Estimated by a model fitted to DFT

Task: estimate the ML-estimated HSE06 result for the Lu_Al-Ni_i pair in θ-Al2O3.
Answer: binding energy (positive if they attract) (Lu_Al(0) + Ni_i(+1) → Lu_Al–Ni_i(+1)) 0.2 eV

Task: estimate the ML-HSE06 result for Hf on O's site next to Ti on Hf's site in monoclinic HfO2 [P21/c].
Answer: neutral binding energy 1.99 eV

Q: What does ML-predicted HSE06 give for Mo on the Zr site beside In at a Zr site in monoclinic ZrO2?
A: The binding energy (attraction positive) for In_Zr(-1) + Mo_Zr(+2) → In_Zr–Mo_Zr(+1) is 0.57 eV.

Q: What does ML-estimated HSE06 give for a P atom occupying an O site beside substitutional Na on the Si sublattice in orthorhombic Si2N2O?
A: The energy released by the reaction Na_Si(-2) + P_O(-1) → Na_Si–P_O(-3) is 0.26 eV.

Q: What does surrogate HSE06 give for the Cu_i-N_i pair in diamond cubic Si?
A: The fixed-charge binding energy (q = +1) is 0.76 eV.

Task: estimate the estimated HSE06 result for a single K atom replacing Zr and the Zr monovacancy on neighbouring sites in HfZrO4 [Pc] (an ordered alloy).
Answer: binding energy of the -2 complex 1.92 eV

Q: What does estimated HSE06 give for the Cu_Si-P_Si complex in 4H-SiC?
A: The binding energy (positive if they attract) (Cu_Si(-2) + P_Si(+1) → Cu_Si–P_Si(-1)) is 1.03 eV.

Task: estimate the estimated HSE06 result for a single Cl atom replacing F with Li at a site normally held by Ca as its nearest neighbour in fluorite CaF2.
Answer: complex binding energy for total charge 0 1.63 eV

Q: What does surrogate HSE06 give for Sc replacing a Si atom beside Ag substituting for Si in alpha-quartz SiO2 [P3221]?
A: The association energy for Ag_Si(0) + Sc_Si(-1) → Ag_Si–Sc_Si(-1) is 1.08 eV.

Q: What does surrogate HSE06 give for Na on Ga's site next to interstitial Cu in β-Ga2O3?
A: The equilibrium binding energy at mid-gap is 1.98 eV.

Task: estimate the estimated HSE06 result for substitutional Se on the O sublattice paired with interstitial C in anatase TiO2.
Answer: neutral binding energy 0.35 eV

Q: What does ML-HSE06 give for a nearest-neighbor pair of a zinc interstitial and an iodine atom occupying an oxygen site in wurtzite ZnO?
A: The pair binding energy at total charge +3 is -0.85 eV.